# Estimates from a network trained on simulations for known or invented materials

CaHfN2 (space group I41/amd), Nb-on-Hf substitution (Nb_Hf); ML-DD-RSH-CAM (remark: further charges may be stable); E(1+/0) - E_VBM 1.32 eV
chalcopyrite zinc germanium nitride, In-on-Zn substitution (In_Zn); ML-r2SCAN with HSE06 band edges (remark: further charges may be stable); E(1+/0) - E_VBM 2.99 eV
K10La7LuF34 (space group Pnma), F monovacancy (V_F); ML-HSE06 (remark: further charges may be stable); E(1+/0) - E_VBM 6.83 eV
SrTaF7 (space group P21/m), La on Sr's site; ML-HSE06 (remark: further charges may be stable); E(1+/0) - E_VBM 6.69 eV
Nb3SBr7 (space group P3m1), interstitial H (H_i); ML-DD-RSH-CAM (remark: further charges may be stable); E(1+/0) - E_VBM 0.88 eV
CdGe2 (space group P43212), Ge monovacancy (V_Ge); ML-HSE06 (remark: further charges may be stable); E(1+/0) - E_VBM 0.26 eV
Ta3AlGaAu2N9 (space group P1), Au interstitial (Au_i); ML-HSE06 (remark: further charges may be stable); E(1+/0) - E_VBM 1.60 eV
Sr3AlP3 (space group Cmce), Ca-on-P substitution (Ca_P); ML-r2SCAN+rVV10 with HSE06 band edges (remark: further charges may be stable); E(1+/0) - E_VBM 1.31 eV